Estimated by a model fitted to DFT

According to ML-predicted r2SCAN+rVV10, Mo2GaC (0001) grown on Zr2Si (101) has a work of interfacial separation of 4.34 J/m2.
At the ML-predicted r2SCAN+rVV10 level, In (101) grown on Ac (100) shows a work of interfacial separation of 1.7 J/m2.
At the ML-predicted r2SCAN+rVV10 level, AuZn (110) grown on La2Zr2O7 (110) (remark: this method failed a lab check: work of separation) shows a work of interfacial separation of 0.81 J/m2.
According to ML-predicted r2SCAN+rVV10, SrTl (111) grown on Ge (100) (remark: this method failed a lab check: work of separation) has a work of interfacial separation of 1.75 J/m2.